Q: What does ML-DFT (r2SCAN) give for Ni₂GeSb (Pmmn)?
A: The 450 nm reflectance is 47.9 %.